Estimated by a model fitted to DFT

Compound	Space group	Case	Functional	Remark	Result
4H-SiC	-	F on the C sublattice adjacent to substitutional Cl on the C site	surrogate HSE06	shallow levels aren't counted	ε(+1/0) above the valence band maximum 2.46 eV
cubic InP	F-43m	Re_In substitution paired with an indium vacancy	ML-predicted HSE06	shallow levels aren't counted	E(-1/-2) − E_VBM 1.33 eV
wurtzite ZnO	P63mc	Re on the Zn sublattice next to Sn occupying one Zn site	ML-predicted HSE06	shallow levels aren't counted	+2/+1 level relative to the VBM 2.07 eV
germanium	-	Mn substituting for Ge next to S replacing a Ge atom	ML-predicted HSE06	shallow levels aren't counted	E(0/-1) − E_VBM 0.65 eV
monoclinic ZrO2	P21/c	complex of a Be_Zr substitution and Ti in place of one Zr atom	estimated HSE06	shallow levels aren't counted	transition level above valence band (+2/+1) 0.39 eV
wurtzite BeO	P63mc	single K interstitial adjacent to the B_Be substitutional defect	ML-estimated HSE06	shallow levels aren't counted	ε(-2/-3) referenced to the valence band edge 8.42 eV
rock-salt MgO	-	complex of Br substituting for O and a Cl_i interstitial	estimated HSE06	shallow levels aren't counted	position of the +1/0 level above the VBM 3.74 eV
α-quartz SiO2	P3221	complex of P substituting for O and an O_i interstitial	ML-predicted HSE06	shallow levels aren't counted	transition level above valence band (+3/+2) 0.85 eV